Surrogate-model predictions

1. R-3m KErS2(0001) on I-42d CuInSe2(110): surrogate r2SCAN+rVV10 work of separation 0.28 J/m²
2. tantalum nitride (10-10) (P-62m)/cubic niobium monoxide (100) interface: surrogate r2SCAN+rVV10 work of separation 4.19 J/m²
3. I41/amd Sn(101) on I-42m Cu2CdSnS4(103): surrogate r2SCAN+rVV10 (remark: this method failed a lab check: work of separation) work of separation 0.92 J/m²
4. Cmcm SrSn(001) on P63/mcm Sc5Si3(10-10): surrogate r2SCAN+rVV10 work of separation 1.45 J/m²